| Formula | Space group | System | Functional | Remark | Result |
|---|---|---|---|---|---|
| palladium (Pd) | #213 | Al in dilute solid solution | ML-r²SCAN | - | solution energy referenced to the solute's elemental chemical potential -2.65 eV |
| film of zinc-blende ZnTe (110) on trigonal HfS2 (0001) | - | - | ML-r2SCAN+rVV10 with HSE06 band edges | - | valence-band edge of ZnTe above that of HfS2 1.31 eV |
| Sc2Ti2BN | P-62m | - | ML-r²SCAN | - | ΔEf -0.92 eV per atom |
| amorphous Hf39Ta24Al19Zr18 oxide | - | - | ML-r2SCAN+rVV10 | a learned potential made the glass | dens. 7.45 g/cm³ |
| monolayer TiS3 on Cu(110) | - | - | ML-r2SCAN+rVV10 with HSE06 band edges | this method failed a lab check | ΦBn 0.20 eV |
| Cu2GaAlSe4 | #121 | - | ML-r²SCAN | - | optical permittivity ε_opt 8.3 |
| Sc4NbFe12NiB3 | #166 | - | ML-r²SCAN | without LO-TO splitting | highest optical phonon frequency at Γ 585 cm⁻¹ |
| Zn9Mn7Co24 | #165 | - | ML-r²SCAN | - | K0 168 GPa |
| SrAg2GeSe4 | #23 | - | ML-r²SCAN | - | elastic shear modulus 14.5 GPa |
| Nb3SBr7 | #156 | O substituting for Br | ML-HSE06 | further charges may be stable | (0/−) charge transition level above the VBM 1.22 eV |
| Ta2V3 | #166 | - | ML-r²SCAN | - | electrical resistivity at 300 K 78 μΩ cm |
| NaRhTe2 | #164 | - | ML-r2SCAN+rVV10 | - | mean linear CTE at 300 K 16.2 ppm/K |
| Ba3SrBr4F4 | #99 | - | ML-r²SCAN | - | CBM effective mass 0.53 m0 |
| KTc2Cl11 | P-1 | - | ML-HSEsol | - | predicted band gap 0.67 eV |
| Sr3Sc5Ag | Fmm2 | - | ML-r²SCAN | - | predicted band gap 0.00 eV |
| orthorhombic KAuO2 (001) on an orthorhombic P (010) substrate | - | - | ML-r2SCAN+rVV10 | this method failed a lab check | work of separation per unit area 0.31 J/m² |
| copper (Cu) | - | Cr in dilute solid solution | ML-r²SCAN | - | solution energy referenced to the solute's elemental chemical potential 0.62 eV |
| hydrogen in copper at 900 K | - | - | ML-r²SCAN | - | free energy of grain boundary segregation -0.19 eV |
| Bi2O2BrCl | #129 | - | ML-r²SCAN | - | r2SCAN high-frequency relative permittivity 5.69 |
| TiZnSn2 | #63 | - | ML-r²SCAN | - | ωp 2.90 eV |
| amorphous Ge27Ga23Si10Se40 | - | - | ML-r2SCAN+D3 | a learned potential made the glass | energy of formation -0.26 eV per atom |
| V (110)/Na2O (111) interface | - | - | ML-r2SCAN+rVV10 with HSE06 band edges | - | ΦBn 2.32 eV |
| a-Si20.3Al15.9Y3.1O43.7N17 | - | - | an ML model of a learned potential | - | dens. 2.98 g/cm³ |
| YPtMg | Pnma | (001) surface | ML-r²SCAN | - | vacuum work function 3.10 eV |